formula & symmetry & case & method & remark & result \\
\hline
Cs7K7BaMg3Zn7O18 & P-1 & - & ML-r²SCAN & - & conduction-band effective mass 0.42 m_e \\
Cs$_{3}$InO$_{3}$ & I2$_{1}$2$_{1}$2$_{1}$ & temperature: 300 & ML-r²SCAN & - & direction-averaged phonon thermal conductivity of the isotopically pure crystal at 300 K from the Boltzmann transport equation with r2SCAN 0.66 W/m·K \\
amorphous W65Al20Te15 oxide & - & - & ML-r²SCAN & a learned potential made the glass & ε$_{s}$ 9.7 \\
LaTeF & P63/mmc & (10-10) surface & ML-r2SCAN+rVV10 & - & ionisation energy 4.77 eV \\
Al$_{0.625}$Ga$_{0.375}$As$_{0.9375}$Sb$_{0.0625}$/Ge$_{0.5625}$Si$_{0.4375}$ heterojunction, pseudomorphic on Si$_{0.25}$Ge$_{0.75}$(110) & - & - & ML-HSE06 with spin–orbit coupling & this method failed a lab check & valence band offset ΔE$_{v}$ (positive if lower in the second layer) -0.40 eV \\
Ti & P6$_{3}$/mmc & dilute Sc dopant & ML-r²SCAN & - & dissolution energy from the elemental solute 0.44 eV \\
Rh(001) coating on KCl(110) & - & - & ML-r2SCAN+rVV10 with HSE06 band edges & - & n-type SBH 2.57 eV \\
MoGaGe & P3$_{2}$12 & - & ML-r²SCAN & - & plasma frequency ω$_{p}$ 2.85 eV \\
RhAu$_{4}$Zn$_{6}$ & P$\bar{6}$m2 & - & ML-r²SCAN & - & bulk elastic modulus 130 GPa \\
ZnTe/Mg$_{0.625}$Zn$_{0.375}$Te heterojunction, pseudomorphic on CdTe(110) & - & - & ML-HSE06 with spin–orbit coupling & this method failed a lab check & conduction band offset ΔE$_{c}$ (positive if lower in the first layer) 0.38 eV \\
Cs$_{2}$CuMnCl$_{6}$ & I4/mmm & - & ML-r2SCANh & - & estimated bandgap energy 1.15 eV \\
ScAg/Ge(110) & - & - & ML-r2SCAN with HSE06 band edges & this method failed a lab check & n-type SBH 0.45 eV \\